# ML estimates for known or invented materials (not simulated directly)

With ML-r²SCAN, we obtain for ScZrSb2 (P4mm, no. 99) an imaginary dielectric function ε2(633 nm) of 16.5.

With ML-r²SCAN, we obtain for La6RuScPt2 (R3) an imaginary dielectric function ε2(633 nm) of 17.4.

Calculations on Sr2Pd4Ga3Te (P-4m2, no. 115) with ML-r²SCAN yield an imaginary dielectric function ε2(633 nm) of 13.0.

Calculations on Y3Os8B6 (Fmmm, no. 69) with ML-r²SCAN yield an imaginary dielectric function ε2(633 nm) of 14.7.

Calculations on Cr23C6 (Fm-3m, no. 225) with ML-r²SCAN yield an imaginary dielectric function ε2(633 nm) of 31.1.

With ML-r²SCAN, we obtain for ScTa3C3 (P2_1/m, no. 11) an imaginary dielectric function ε2(633 nm) of 18.2.

Calculations on MgGaAl4 (P6/mmm) with ML-r²SCAN yield an imaginary dielectric function ε2(633 nm) of 25.3.

With ML-r²SCAN, we obtain for Er2ZnGe6 (Amm2, no. 38) an imaginary dielectric function ε2(633 nm) of 25.2.

With ML-r²SCAN, we obtain for MgY2Sn9 (R-3m, no. 166) an imaginary dielectric function ε2(633 nm) of 25.3.

With ML-r2SCAN+rVV10, we obtain for CdSnBi2 (I-42d, no. 122) an imaginary dielectric function ε2(633 nm) of 12.6.

With ML-r²SCAN, we obtain for Mg4In3 (Immm, no. 71) an imaginary dielectric function ε2(633 nm) of 25.9.

Calculations on Cu2Sn3Ge (Fddd) with ML-r²SCAN yield an imaginary dielectric function ε2(633 nm) of 25.4.

With ML-r²SCAN, we obtain for PdNbZnAl (P4mm, no. 99) an imaginary dielectric function ε2(633 nm) of 21.5.

Calculations on SrMn2 (P6/mmm, no. 191) with ML-r²SCAN yield an imaginary dielectric function ε2(633 nm) of 11.8.

Calculations on Ca3O2As3 (Cmcm) with ML-r²SCAN yield an imaginary dielectric function ε2(633 nm) of 4.6.

With ML-r²SCAN, we obtain for WCoAu (P6_3/mmc, no. 194) an imaginary dielectric function ε2(633 nm) of 31.6.

Calculations on RuZnSn2 (Pmm2, no. 25) with ML-r²SCAN yield an imaginary dielectric function ε2(633 nm) of 18.0.

With ML-r²SCAN, we obtain for Ca2Pt3NiSi4 (P-4m2, no. 115) an imaginary dielectric function ε2(633 nm) of 12.0.

Calculations on Sr5Rh4Au (P4/mmm, no. 123) with ML-r²SCAN yield an imaginary dielectric function ε2(633 nm) of 10.1.

With ML-r²SCAN, we obtain for Sc3Rh4As4 (Immm, no. 71) an imaginary dielectric function ε2(633 nm) of 19.2.

With ML-r²SCAN, we obtain for DyMn4Al10P2 (P4/mmm, no. 123) an imaginary dielectric function ε2(633 nm) of 23.4.

Calculations on palladium diantimonide (Pnnm, no. 58) with ML-r²SCAN yield an imaginary dielectric function ε2(633 nm) of 32.7.

With ML-r²SCAN, we obtain for Y10In6Ga4SnPt15 (P4/mmm, no. 123) an imaginary dielectric function ε2(633 nm) of 17.1.

With ML-r²SCAN, we obtain for CoSn4Bi (C2/c, no. 15) an imaginary dielectric function ε2(633 nm) of 34.0.

With ML-r²SCAN, we obtain for Au4SbTeS2 (P2/m) an imaginary dielectric function ε2(633 nm) of 17.5.

Calculations on Sc2ZrPd4Pt4 (Immm, no. 71) with ML-r²SCAN yield an imaginary dielectric function ε2(633 nm) of 23.5.

With ML-r²SCAN, we obtain for ZrTi3 (Pmm2, no. 25) an imaginary dielectric function ε2(633 nm) of 30.7.

Calculations on YCuNiGe2RuRh2 (P2/m, no. 10) with ML-r²SCAN yield an imaginary dielectric function ε2(633 nm) of 21.3.

With ML-r²SCAN, we obtain for Y6Zr5SnRh5 (Cm, no. 8) an imaginary dielectric function ε2(633 nm) of 18.5.

With ML-r²SCAN, we obtain for Y2MgRh3P4 (P-4m2) an imaginary dielectric function ε2(633 nm) of 11.0.

Calculations on Y4Rh2Ag5 (P2/m, no. 10) with ML-r²SCAN yield an imaginary dielectric function ε2(633 nm) of 14.4.

With ML-r²SCAN, we obtain for Sc12Ti6ZnAu2C12 (Cmcm, no. 63) an imaginary dielectric function ε2(633 nm) of 13.8.